Throughout this document, values are a machine-learned model's estimates of what the named functional would produce, not calculations or measurements. Some random noise has been added.

Within the ML-estimated HSE06 approximation, the interstitial detachment energy (cost of moving the added interstitial far from the cluster, all species neutral) for the complex formed when one Ru atom in an interstitial position joins a single CV defect in α-Ge takes the value 4.40 eV.
Estimated defect-pair binding energy for one S atom adsorbed on the sheet and Bi occupying one Mo site side by side in monolayer MoTe2 (remark: all defects neutral) (ML-estimated HSE06): 1.1 eV.
If ML-estimated r2SCAN+rVV10 is used for Mo(110) on LiF(001) (rock salt structure) with 9.5 atoms/nm² of H trapped beneath the film (remark: this method failed a lab check: a work of adhesion's change between two substrates), the resulting separation energy per unit area (after relaxation, impurity kept on the side that minimizes the energy) is about 0.4 J/m^2.
Based on ML-estimated HSE06, the complex binding energy (positive if bound) for neutral pair from neutral constituents for the Se_Si-Sb_Si complex in diamond cubic Si is estimated at 0.03 eV.
The ML-estimated r2SCAN result for the interfacial segregation energy (energy at the preferred interface site, taking the semiconductor interior as zero) of an interface between Sr and Si(110) containing the Cu_i defect (remark: an idealized interface) is about -1.9 eV.
In ML-estimated HSE06, the E_bind (neutral pair from neutral constituents, > 0 is attractive) associated with Nb_i-Pt_i in B4 ZnO is 2.8 eV.
Result for a film of TiN(001) on HfC(001) (rock salt structure) with Mn impurities at 1.2e15 cm⁻² at the interface (remark: this method has passed no lab check, and failed one on pairs that react), ML-estimated r2SCAN+rVV10 level, relaxed adhesion energy (work per area to split the interface, minimized over which surface keeps the impurity): about 4.1 J/m^2.
The ML-estimated HSE06 result for the association energy for neutral pair from neutral constituents (isolated defects minus complex) of substitutional selenium complexed with substitutional bismuth in diamond-cubic Ge is 1.2 eV.
We consider Sb replacing S next to Pt at an interstitial site (Sb_S–Pt_i) in zinc-blende ZnS (F-43m), for which the ML-estimated HSE06 binding energy (positive if they attract) (between neutral defects) is 2.7 eV.
According to ML-estimated HSE06, the Eb for neutral defects (positive = bound) for interstitial Ag next to interstitial F in diamond cubic Si (Fd-3m) equals 0.9 eV.
For the S_{i}-Sc_{i} associate in cubic In2O3, the E_b for neutral defects (positive if bound) at the ML-estimated HSE06 level of theory is about 2.55 eV.
ML-estimated HSE06 puts the E_bind (neutral pair from neutral constituents, energy released on pairing) for the (La_{Si} + Zr_{i}) complex in zinc-blende SiGe (an ordered alloy) at 2.1 eV.
